According to ML-r2SCAN shifted to the HSE06 gap, RbAsP2S8 (P-3) has a birefringence at 589 nm of 0.62.
According to ML-r2SCAN shifted to the HSE06 gap, CaHf(SbO4)2 (I-4m2) has a birefringence at 589 nm of 0.077.
At the ML-r2SCAN+U shifted to the HSE06 gap level, Al4Mn3ScO12 (P-1) shows a birefringence at 589 nm of 0.160.
According to ML-r2SCAN+rVV10 shifted to the HSE06 gap, Pa2Tl4SnPbCl16 (P-1) has a birefringence at 589 nm of 0.049.
At the ML-r2SCAN shifted to the HSE06 gap level, CoPu2O8 (C2/m) shows a birefringence at 589 nm of 0.75.
At the ML-r2SCAN shifted to the HSE06 gap level, SrTiSi3O9 (P-6c2) shows a birefringence at 589 nm of 0.0233.
At the ML-r2SCAN shifted to the HSE06 gap level, Li5YO4 (P2/m) shows a birefringence at 589 nm of 0.035.
According to ML-r2SCAN shifted to the HSE06 gap, KTl7U2O10 (Pm) has a birefringence at 589 nm of 0.084.
According to ML-r2SCAN+rVV10 shifted to the HSE06 gap, AgSiTe2 (P-1) has a birefringence at 589 nm of 0.75.
According to ML-r2SCAN shifted to the HSE06 gap, Ba(O2)Pt (Cm) has a birefringence at 589 nm of 0.34.
According to ML-r2SCAN+rVV10 shifted to the HSE06 gap, ScAlB9H14C9O4 (P1) has a birefringence at 589 nm of 0.37.
According to ML-r2SCAN shifted to the HSE06 gap, Ca3TiO6 (Cmc21) has a birefringence at 589 nm of 0.200.
At the ML-r2SCAN shifted to the HSE06 gap level, La3PdB5O14 (P321) shows a birefringence at 589 nm of 0.099.
According to ML-r2SCAN shifted to the HSE06 gap, BaSr3N2H2 (Cm) has a birefringence at 589 nm of 0.072.
At the ML-r2SCAN+rVV10 shifted to the HSE06 gap level, C8H10CdClN5O2S2 (P2_1) shows a birefringence at 589 nm of 0.29.
At the ML-r2SCAN shifted to the HSE06 gap level, Li4HfF8 (Pnma) shows a birefringence at 589 nm of 0.0126.